Formula, Functional, Remark, Hole barrier from the first layer into the second [eV]
SiGe (Ge fraction 0.96875)/SiGe (Ge fraction 0.5625) on a (001) Si₀.₄₃₇₅Ge₀.₅₆₂₅ substrate, ML-HSE06 with spin–orbit coupling, this method failed a lab check, 0.4
GaAsP (P fraction 0.75)/Al₀.₈₁₂₅Ga₀.₁₈₇₅As₀.₈₇₅Sb₀.₁₂₅ on a (001) InAs substrate, ML-HSE06 with spin–orbit coupling, this method failed a lab check, 0.2
InGaAs (In fraction 0.8125)/MgSeTe (Te fraction 0.5625) on a (001) GaSb substrate, ML-HSE06 with spin–orbit coupling, this method failed a lab check, 1.0
In0.375Al0.625As0.375P0.625/Si0.0625Ge0.84375Sn0.09375 on GaAs0.34P0.66(110), ML-HSE06 with spin–orbit coupling, this method failed a lab check, -1.3
In₀.₃₁₂₅Al₀.₆₈₇₅As₀.₈₁₂₅Sb₀.₁₈₇₅/GaAsSb (Sb fraction 0.5625) on a (001) AlAs₀.₆₂₅P₀.₃₇₅ substrate, ML-HSE06 with spin–orbit coupling, this method failed a lab check, -0.6
Cd0.625Mg0.375Te/CdS0.125Se0.25Te0.625 on InSb(110), ML-HSE06 with spin–orbit coupling, this method failed a lab check, -0.1
GaAs/In₀.₅₆₂₅Al₀.₁₈₇₅Ga₀.₂₅P on a (110) GaAs substrate, ML-HSE06 with spin–orbit coupling, this method failed a lab check, 0.5
Zn0.9375Cd0.0625S0.1875Se0.8125/In0.0625Al0.0625Ga0.875As on GaAs(001), ML-HSE06 with spin–orbit coupling, this method failed a lab check, -1.0
InGaSb (In fraction 0.625)/InPSb (Sb fraction 0.875) on a (001) In₀.₆₂₅Ga₀.₃₇₅Sb substrate, ML-HSE06 with spin–orbit coupling, this method failed a lab check, 0.0
Hg0.3125Zn0.6875Se0.375Te0.625/MgS0.4375Te0.5625 on GaSb(001), ML-HSE06 with spin–orbit coupling, this method failed a lab check, 0.8
ZnO/In₀.₁₈₇₅Al₀.₃₇₅Ga₀.₄₃₇₅N on a (0001) GaN substrate, ML-HSE06 with spin–orbit coupling, this method failed a lab check, 0.2
Hg₀.₃₁₂₅Cd₀.₆₈₇₅Se₀.₃₇₅Te₀.₆₂₅/CdMgTe (Cd fraction 0.5625) on a (110) CdTe substrate, ML-HSE06 with spin–orbit coupling, this method failed a lab check, 0.3
In₀.₅₆₂₅Al₀.₁₈₇₅Ga₀.₂₅As₀.₆₂₅P₀.₃₇₅/ZnMgS (Zn fraction 0.125) on a (110) GaAs substrate, ML-HSE06 with spin–orbit coupling, this method failed a lab check, 2.4
InAlAs (In fraction 0.4375)/In₀.₄₃₇₅Al₀.₁₂₅Ga₀.₄₃₇₅As on a (001) In₀.₃₇₅Ga₀.₆₂₅As substrate, ML-HSE06 with spin–orbit coupling, this method failed a lab check, -0.2
Hg₀.₆₈₇₅Zn₀.₃₁₂₅Se₀.₀₆₂₅Te₀.₉₃₇₅/CdSeTe (Te fraction 0.8125) on a (001) CdTe substrate, ML-HSE06 with spin–orbit coupling, this method failed a lab check, 0.4
InAs/GaAsP (P fraction 0.5625) on a (001) InAs substrate, ML-HSE06 with spin–orbit coupling, this method failed a lab check, -0.2
ZnSe/MgSe on a (001) InP substrate, ML-HSE06 with spin–orbit coupling, this method failed a lab check, 1.0
InGaAs (In fraction 0.25)/ZnSe on a (110) Al₀.₄₃₇₅Ga₀.₅₆₂₅As substrate, ML-HSE06 with spin–orbit coupling, this method failed a lab check, 1.1
SiGe (Ge fraction 0.875)/Al₀.₁₂₅Ga₀.₈₇₅P₀.₅Sb₀.₅ on a (110) Ge substrate, ML-HSE06 with spin–orbit coupling, this method failed a lab check, 0.2
Ge/SiGe (Ge fraction 0.1875) on a (110) Si₀.₅₆₂₅Ge₀.₄₃₇₅ substrate, ML-HSE06 with spin–orbit coupling, this method failed a lab check, 0.8
AlAs/SiGe (Ge fraction 0.6875) on a (001) Ge substrate, ML-HSE06 with spin–orbit coupling, this method failed a lab check, -1.0
SiGe (Ge fraction 0.5625)/InAlP (In fraction 0.75) on a (110) Ge substrate, ML-HSE06 with spin–orbit coupling, this method failed a lab check, 0.7
GaAs0.6875Sb0.3125/AlSb on InAs0.4375P0.5625(110), ML-HSE06 with spin–orbit coupling, this method failed a lab check, 0.0
InGaP (In fraction 0.4375)/In₀.₂₅Al₀.₇₅As₀.₈₁₂₅P₀.₁₈₇₅ on a (110) Ge substrate, ML-HSE06 with spin–orbit coupling, this method failed a lab check, -0.1
Al0.625Ga0.375As0.9375Sb0.0625/AlSb on In0.375Al0.625As(001), ML-HSE06 with spin–orbit coupling, this method failed a lab check, -0.7
CdSSe (Se fraction 0.6875)/CdSTe (Te fraction 0.25) on a (001) InP substrate, ML-HSE06 with spin–orbit coupling, this method failed a lab check, -0.3
Zn₀.₅Mg₀.₅Se₀.₇₅Te₀.₂₅/In₀.₄₃₇₅Ga₀.₅₆₂₅As₀.₃₁₂₅P₀.₆₈₇₅ on a (001) InP substrate, ML-HSE06 with spin–orbit coupling, this method failed a lab check, -0.7
AlAsSb (Sb fraction 0.1875)/Al₀.₂₅Ga₀.₇₅As₀.₁₂₅Sb₀.₈₇₅ on a (001) InP substrate, ML-HSE06 with spin–orbit coupling, this method failed a lab check, -0.9
In0.6875Al0.3125As0.6875Sb0.3125/In0.75Al0.25As on InP(001), ML-HSE06 with spin–orbit coupling, this method failed a lab check, 0.4
GaAsSb (Sb fraction 0.8125)/InGaP (In fraction 0.9375) on a (001) InP substrate, ML-HSE06 with spin–orbit coupling, this method failed a lab check, 1.1
In₀.₅Ga₀.₅As₀.₀₆₂₅Sb₀.₉₃₇₅/InGaSb (In fraction 0.0625) on a (001) In₀.₁₂₅Al₀.₈₇₅Sb substrate, ML-HSE06 with spin–orbit coupling, this method failed a lab check, 0.0
In₀.₇₅Al₀.₁₈₇₅Ga₀.₀₆₂₅As₀.₅P₀.₅/In₀.₈₇₅Al₀.₁₂₅As₀.₃₁₂₅P₀.₆₈₇₅ on a (110) InP substrate, ML-HSE06 with spin–orbit coupling, this method failed a lab check, 0.0